Approximate values from a learned model for known or invented materials (not simulated directly).

Calculations on BaSrFe4S6O2 in P-31m with ML-PBEsol+U yield a static ε$_{r}$ of 14.5. With ML-r2SCAN and r2SCAN+rVV10, we obtain for WTa$_{3}$Li$_{9}$Se$_{7}$S$_{7}$ in P$\bar{1}$ a static ε$_{r}$ of 10.7. With ML-r2SCAN+U and HSE06, we obtain for V$_{2}$HfSe$_{6}$ in P2$_{1}$ a static ε$_{r}$ of 23.5. With ML-r²SCAN, we obtain for ScBO3 in Cmcm a static ε$_{r}$ of 13.0. Calculations on Hg2V2O7 in Pnma with ML-r²SCAN yield a static ε$_{r}$ of 14.8. With ML-r²SCAN, we obtain for Cd$_{3}$Na$_{6}$Si$_{4}$Ge$_{2}$Se$_{18}$ in P$\bar{1}$ a static ε$_{r}$ of 10.2. Calculations on W$_{2}$Na$_{2}$Se$_{7}$ in C2 with ML-r2SCANh yield a static ε$_{r}$ of 10.3. Calculations on Co$_{2}$Hf$_{2}$SbAs in I$\bar{4}$2d with ML-r2SCAN+rVV10 yield a static ε$_{r}$ of 23.9. Calculations on CuMg$_{2}$Ca$_{2}$P$_{3}$ in P6$_{3}$/mmc with ML-r²SCAN yield a static ε$_{r}$ of 15.3. Calculations on Rb6NaNb3F20 in I4mm with ML-r2SCAN and HSE06 yield a static ε$_{r}$ of 6.8. With ML-r²SCAN, we obtain for Ga$_{2}$Si$_{12}$HgAs$_{8}$ in P2$_{1}$2$_{1}$2$_{1}$ a static ε$_{r}$ of 14.1. With ML-r2SCAN+U, with HSE06's ε∞, we obtain for Fe3AlV4O16 in P2/m a static ε$_{r}$ of 16.0.